Within ML-r2SCAN with HSE06 band edges, a H interstitial defect in MgP₂ (P4₁2₁2) (remark: further charges may be stable) is found to have an acceptor ionization energy (0/-) of 1.5 eV.

Within ML-r2SCAN with HSE06 band edges, a S antisite on the In site in Y₃InS₆ (R3) (remark: further charges may be stable) is found to have an acceptor ionization energy (0/-) of 1.1 eV.

Within ML-DFT-HSE06, interstitial N in C₄H₅N₃I₂ (P1̄) (remark: further charges may be stable) is found to have an acceptor ionization energy (0/-) of 1.5 eV.

Within ML-r2SCAN with HSE06 band edges, a Co-on-Zn substitution in Ca₅ZnO₆ (C2/m) (remark: further charges may be stable) is found to have an acceptor ionization energy (0/-) of 4.2 eV.

A Cr vacancy in InAl₂CrSe₆ (C2/c) was studied in ML-DFT-HSE06 (remark: further charges may be stable), where its acceptor ionization energy (0/-) equals 0.5 eV.

A Pr-on-Y substitution in YAM (Y₄Al₂O₉) was studied in ML-r2SCAN with HSE06 band edges (remark: further charges may be stable; 4f levels left out), where its acceptor ionization energy (0/-) equals 5.8 eV.

A C-on-O substitution in AgRhO₂ (R3̄m) was studied in ML-r2SCAN with HSE06 band edges (remark: further charges may be stable), where its acceptor ionization energy (0/-) equals 1.4 eV.

Within ML-r2SCAN+rVV10 with HSE06 band edges, a Mg-on-Sc substitution in ScInS₃ (Cmc2₁) (remark: further charges may be stable) is found to have an acceptor ionization energy (0/-) of 0.2 eV.

Within ML-DFT-HSE06, an Ag-on-Ge substitution in GeSi₂ (P4₂/ncm) (remark: further charges may be stable) is found to have an acceptor ionization energy (0/-) of 0.4 eV.

A Sb-on-Sn substitution in La₂SnS₅ (Pbam) was studied in ML-r2SCAN with HSE06 band edges (remark: further charges may be stable), where its acceptor ionization energy (0/-) equals 0.5 eV.

Within ML-DD-RSH-CAM, Te vacancy in ScAlTe3 (Cc) (remark: further charges may be stable) is found to have an acceptor ionization energy (0/-) of 1.5 eV.

Within ML-DFT-r2SCAN, an Al-on-Si substitution in Si₃N₄ (P6₃/m) (remark: further charges may be stable) is found to have an acceptor ionization energy (0/-) of 0.7 eV.

A Zn antisite on the Se site in MgZn₃Se₄ (P4̄3m) was studied in ML-r2SCAN with HSE06 band edges (remark: further charges may be stable), where its acceptor ionization energy (0/-) equals 2.4 eV.

A Se-on-Ge substitution in CuGeAsS (R3m) was studied in ML-r2SCAN with HSE06 band edges (remark: further charges may be stable), where its acceptor ionization energy (0/-) equals 0.3 eV.

Mo on V's site in BaV2TeO8 (P21/c) was studied in ML-DFT-HSE06 (remark: further charges may be stable), where its acceptor ionization energy (0/-) equals 3.4 eV.

N on Bi's site in Al2BiSb (I-42d) was studied in ML-r2SCAN+rVV10 with HSE06 band edges (remark: further charges may be stable), where its acceptor ionization energy (0/-) equals 1.0 eV.

P on S's site in Ag2MgSnS4 (I-4) was studied in ML-DD-RSH-CAM (remark: further charges may be stable), where its acceptor ionization energy (0/-) equals 1.5 eV.

A Eu-on-Bi substitution in lisiguangite (BiCuPtS₃) was studied in ML-r2SCAN with HSE06 band edges (remark: further charges may be stable), where its acceptor ionization energy (0/-) equals 0.6 eV.

A Cu-on-Te substitution in SrGeTeO₆ (P312) was studied in ML-DFT-HSE06 (remark: further charges may be stable), where its acceptor ionization energy (0/-) equals 1.6 eV.

A H interstitial defect in CaC₂O₄ (Pmna) was studied in ML-DFT-HSE06 (remark: further charges may be stable), where its acceptor ionization energy (0/-) equals 4.1 eV.

Within ML-r2SCAN with HSE06 band edges, Cu vacancy in CuSrVO4 (Cmcm) (remark: further charges may be stable) is found to have an acceptor ionization energy (0/-) of 0.6 eV.

A Cu vacancy in CuGeOS (I2₁2₁2₁) was studied in ML-r2SCAN with HSE06 band edges (remark: further charges may be stable), where its acceptor ionization energy (0/-) equals 0.1 eV.

Within ML-DFT-HSE06, V on Ta's site in Ta2O5 (C2/c) (remark: further charges may be stable) is found to have an acceptor ionization energy (0/-) of 2.4 eV.

Within ML-r2SCAN with HSE06 band edges, N on Se's site in Ag3SbSe4 (Pmn21) (remark: further charges may be stable) is found to have an acceptor ionization energy (0/-) of 0.2 eV.

A H-on-Bi substitution in SrBi₂O₆ (P3̄1m) was studied in ML-DFT-HSE06 (remark: further charges may be stable), where its acceptor ionization energy (0/-) equals 2.4 eV.

Within ML-DFT-HSE06, an Al-on-Zr substitution in Ba₂ZrO₄ (Pbam) (remark: further charges may be stable) is found to have an acceptor ionization energy (0/-) of 1.0 eV.

Within ML-DFT-HSE06, a C vacancy in Na₃CoO(CO₃)₂ (P1) (remark: further charges may be stable) is found to have an acceptor ionization energy (0/-) of 2.2 eV.

A H interstitial defect in CuAlO₂ (R3̄m) was studied in ML-DFT-HSE06 (remark: further charges may be stable), where its acceptor ionization energy (0/-) equals 2.4 eV.

Interstitial O in Ni₂TiO₄ (Pnma) was studied in ML-DFT-HSE06 (remark: further charges may be stable), where its acceptor ionization energy (0/-) equals 2.3 eV.

Within ML-r2SCAN+rVV10 with HSE06 band edges, interstitial Ir in IrP₂O₅ (P1̄) (remark: further charges may be stable) is found to have an acceptor ionization energy (0/-) of 1.6 eV.

Within ML-DFT-HSE06, Sm vacancy in Sm3MnGaS7 (Cc) (remark: further charges may be stable; 4f levels left out) is found to have an acceptor ionization energy (0/-) of 0.6 eV.

A Ti-on-Ga substitution in AgGaSiS₄ (I4̄) was studied in ML-r2SCAN with HSE06 band edges (remark: further charges may be stable), where its acceptor ionization energy (0/-) equals 3.0 eV.